Machine-learning estimates, not calculations

## theta-aluminum(III) oxide, nitrogen at the oxygen position complexed with copper at the aluminum position
ML-estimated hybrid DFT (HSE06) results
binding energy of the complex (Cu_Al⁻¹ + N_O⁻¹ ⇌ (Cu_Al–N_O)⁻², energy cost of separating the pair): -0.18 eV